Note: every value here is a machine-learned estimate of the named method's result; none was calculated or measured. Some random noise has been added.

The entry for vanadium on Ga's site next to Y on Ga's site in β-Ga2O3 (C2/m) records the ML-estimated HSE06 hybrid DFT complex binding energy for neutral defects (positive if bound) as about 0.39 eV.
In the case of Mo at the Hf position adjacent to Sc at the Hf position in orthorhombic hafnia (HfO₂) (Pca2₁, No. 29), the association energy for neutral defects (> 0 is attractive) from ML-estimated HSE06 hybrid DFT is 1.8 eV.
Result for Si on O's site next to interstitial Mn in monoclinic HfO2 (P21/c), ML-estimated HSE06 hybrid DFT level, binding energy of the complex (energy released on pairing) for neutral defects: 3.5 eV.
Method: ML-estimated HSE06 hybrid DFT; property: binding energy (positive if they attract) (between neutral defects); structure: Li on C's site next to Zr on C's site in C (Fd-3m); value: about 6.6 eV.
For a system consisting of a single As atom replacing Se paired with one Cl atom adsorbed on the sheet at nearest-neighbour distance in 1L WSe2, the ML-estimated HSE06 hybrid DFT neutral-pair binding energy is about 1.41 eV.
Modelling the Nb$_{\mathrm{Ca}}$-Ag$_{\mathrm{i}}$ associate in cubic calcium fluoride with ML-estimated HSE06 hybrid DFT, one finds that the complex binding energy (positive if bound) for neutral pair from neutral constituents is -0.02 eV.
With exchange and correlation described by ML-estimated HSE06 hybrid DFT, the pair binding energy for neutral pair from neutral constituents (energy released on pairing) for Ta on B's site next to interstitial Au in cubic BAs (F-43m) is about 4.2 eV.
